Neural-network predictions (not calculations):

Calculations on La6Mg3Sb5As3 (P-1, No. 2) with ML-r2SCAN+rVV10 yield a vibrational Helmholtz free energy at 100 K of 18.0 meV atom⁻¹.